A fitted model's guesses

[ML-r2SCAN] melt-quenched amorphous Si–Ti–O–N (32.5 at.% Si, 2.8 at.% Ti, 53.1 at.% O and 11.7 at.% N) (remark: a learned potential made the glass): static dielectric constant ε0 = 5.22
[ML-r2SCAN] CoGaLa3(31-1) surface (C2/m): vacuum work function = 2.89 eV
[ML-r2SCAN] IrMoNbZr (F-43m): estimated energy gap = 0.00 eV
[ML-r2SCAN+U] GaNbNiSe6 (Cc): electron band mass = 1.12 m0
[ML-r2SCAN] FeMoNbSn4Te(001) surface (P4/nbm): γ_surf = 0.28 J/m2
[ML-r2SCAN+rVV10] O8Sr6Zr (Fm-3m): heat of formation = -3.23 eV per atom
[ML-r2SCAN] Hf2ZrCo3 (Cmmm): estimated energy gap = 0.00 eV
[ML-HSE06+SOC] Hg0.125Zn0.875S0.5625Te0.4375/In0.375Al0.625As0.8125P0.1875 on GaSb(001) (remark: this method failed a lab check): conduction band offset of In0.375Al0.625As0.8125P0.1875 with respect to Hg0.125Zn0.875S0.5625Te0.4375 = 0.15 eV
[ML-r2SCAN] La2PtRu(110) surface (I4/mmm): vacuum work function = 2.69 eV
[ML-r2SCAN] amorphous Ti40Si34Y26 oxide (remark: a learned potential made the glass): formation energy E_f = -3.20 eV per atom
[ML-r2SCAN with HSE06 band edges] InTaO4 (P2/c), Mo on Ta's site (remark: further charges may be stable): (-1/0) acceptor level above the valence band = 4.19 eV
[ML-HSE06] SrTaNbPdO7 (Pnma): estimated energy gap = 2.26 eV
[ML-r2SCAN+rVV10] antifluorite sodium oxide (111)/orthorhombic potassium peroxide (110), coincidence cell 3 (remark: this method failed a lab check): interface separation energy = 0.39 J/m2
[an ML model of a learned potential] melt-quenched amorphous Si–Ta–Sc–O–N (15.3 at.% Si, 9.5 at.% Ta, 9.2 at.% Sc, 62.1 at.% O and 4 at.% N): mass density (ρ) = 4.27 g/cm^3
[ML-r2SCAN+rVV10] amorphous Sb38As4Se58 (remark: a learned potential made the glass): mass density (ρ) = 5.18 g/cm^3
[ML-r2SCAN] Nb4Pd (C2/m): shear elastic modulus = 49 GPa